{"formula": "GaAs (gallium(III) arsenide)", "sg": "F-43m, #216", "case": "Ga–As exchange defect, charge: 0", "xc": "ML-DFT (r2SCAN)", "site-exchange energy for two neighboring atoms [eV]": 2.27}
{"formula": "RhCu9Ga8", "sg": "P2/c", "case": "neutral Cu vacancy, Cu-rich", "xc": "ML-DFT (r2SCAN)", "E_form [eV]": 0.07}
{"formula": "Zn2SiSb", "sg": "I-42d, #122", "case": "(116)-oriented surface", "xc": "ML-r2SCAN+rVV10", "γ_surf [J m-2]": 0.66}
{"formula": "Cs2CdBr4 (dicesium cadmium tetrabromide)", "sg": "Pnma, #62", "xc": "ML-r2SCAN+rVV10", "hole effective mass [mₑ]": 2.08}